trigonal Sc₅Hf₆N₁₂ in No. 164 by ML-DFT (r2SCAN) -> minimum plasma frequency 2.48 eV
FeCo6Al5 in Cmmm by ML-DFT (r2SCAN) -> minimum plasma frequency 2.06 eV
Ti6SnSb2 in P-62m by ML-DFT (r2SCAN) -> minimum plasma frequency 1.27 eV
tetragonal CaRhGa₆ in No. 123 by ML-DFT (r2SCAN) -> minimum plasma frequency 4.84 eV
monoclinic MgVSe₃ in No. 11 by ML-r2SCAN+rVV10 -> minimum plasma frequency 0.55 eV
ZrAgZn in C2/m by ML-DFT (r2SCAN) -> minimum plasma frequency 3.12 eV
tetragonal Ti₄FeAs in No. 124 by ML-DFT (r2SCAN) -> minimum plasma frequency 1.75 eV
orthorhombic Ag₃Ga in No. 59 by ML-DFT (r2SCAN) -> minimum plasma frequency 7.06 eV
orthorhombic TiFe₂Cr₂ in No. 63 by ML-DFT (r2SCAN) -> minimum plasma frequency 2.04 eV
Nb2Ni4Zn3C3 in P-6m2 by ML-DFT (r2SCAN) -> minimum plasma frequency 2.18 eV
rhombohedral RhIn₆Sn₂ in No. 160 by ML-DFT (r2SCAN) -> minimum plasma frequency 4.71 eV
rhombohedral Hf₆Sn in No. 148 by ML-DFT (r2SCAN) -> minimum plasma frequency 2.16 eV